# ML estimates for real and hypothetical materials (not first-principles results)

## Sb2TeSe2 [R3m], I on Te's site
ML-HSE06 hybrid DFT results
remark: further charges may be stable
E(0/+1) - E_VBM: 0.69 eV

## Fe (110)–Ca-ended orthorhombic perovskite-type CaZrO3 (010) interface
ML-r²SCAN+rVV10 results
remark: this method failed a lab check
interfacial work of separation: 1.43 J m⁻²

## CuFr2Ge [Cmcm, orthorhombic]
ML-r2SCAN meta-GGA results
electron band mass: 0.43 m0

## Mn2O6Pt(010) slab [P-1, triclinic], from the bulk band edges
ML-HSE06 hybrid DFT results
IP: 8.62 eV

## Y0.5Bi0.5Sc0.5In0.5O3/Ba0.5Sr0.5HfO3 heterojunction, strained to Sr0.5Pb0.5HfO3 (001)
an ML model of a dielectric-dependent hybrid+SOC results
remark: this method failed a lab check
band offset CBM(Ba0.5Sr0.5HfO3) − CBM(Y0.5Bi0.5Sc0.5In0.5O3): 0.64 eV

## AsCTaTi [P-3m1, trigonal]
ML-r2SCAN meta-GGA results
shear modulus: 139 GPa

## non-crystalline Si34.9Al4.3O29.8N31
ML-r²SCAN+rVV10 results
remark: a learned potential made the glass
elastic modulus: 170 GPa

## 1L WSi2N4 contacted by Zn (10-10)
ML-r²SCAN+rVV10 with HSE06 band edges results
remark: this method failed a lab check
Schottky barrier to the conduction band: 1.17 eV

## interface between crystalline Ti3Nb and amorphous ZrO2
ML-r2SCAN meta-GGA results
remark: a learned potential made the glass; this method failed a lab check
effective work function (EWF): 3.60 eV

## copper scandium oxide [R-3m, rhombohedral], substitutional Zn impurity at the Cu site
ML-r²SCAN with HSE06 band edges results
remark: further charges may be stable
E(0/+1) - E_VBM: 2.43 eV

## PSbSnSr(001) slab [I212121, orthorhombic]
an ML model of the study of adsorption in HSE06+D4 (starting from r²SCAN's structures) results
CO adsorption energy (HSE06+D4): -0.44 eV

## CdI2-type PdTe2 (0001)/hexagonal MoTe2 (0001)
ML-r²SCAN+rVV10 with HSE06 band edges results
remark: this method failed a lab check
Schottky barrier to the conduction band: 0.61 eV

## non-crystalline germanium-silicon-antimony-selenium (7 at.% Ge, 8 at.% Si, 16 at.% Sb and 69 at.% Se)
ML-r²SCAN+D3 results
remark: a learned potential made the glass
estimated energy gap excluding band tails: 1.64 eV

## trigonal SiO2 (01-11) covered by rhombohedral AlF3 (0001)
ML-r²SCAN+rVV10 results
remark: this method failed a lab check
interfacial work of separation: 2.00 J m⁻²

## Pd23Si6 [Fm-3m], (111) surface
ML-RPBE results
E_ads(H) from RPBE: -0.30 eV

## O14Sr5W3 [Cc, monoclinic]
ML-HSEsol results
E_form: -2.79 eV/atom

## C2H3CuN4S [P21/c, monoclinic], 300 K
ML-r2SCAN meta-GGA results
lattice thermal conductivity κ_l in the absence of isotopic disorder: 1.40 W/(m K)

## Ti (0001)–TiO2 (001) (anatase type) interface
ML-r²SCAN+rVV10 with HSE06 band edges results
Schottky barrier to the conduction band: 0.00 eV

## Ni2RhS4 [P-1, triclinic]
ML-r²SCAN+rVV10 results
compression modulus: 113 GPa

## NiRu2 [Cmcm, orthorhombic]
ML-r2SCAN meta-GGA results
estimated E_g: 0.00 eV

## non-crystalline gallium-arsenic-selenium (31 at.% Ga, 36 at.% As and 33 at.% Se)
ML-r²SCAN with HSE06's shift results
remark: a learned potential made the glass; this method failed a lab check
estimated Tauc bandgap E_g: 1.29 eV

## BaNdO5Ta2 [P4/mmm, tetragonal]
ML-r²SCAN+U results
shear modulus: 99 GPa

## Ca2CrO6Ta [P21, monoclinic]
ML-r²SCAN+U results
remark: without LO-TO splitting
highest optical phonon frequency at Γ: 836 cm^-1

## non-crystalline Al-doped P2O5 (18 cation % Al)
ML-r²SCAN with HSE06's shift results
remark: a learned potential made the glass; this method failed a lab check
estimated Tauc bandgap E_g: 7.53 eV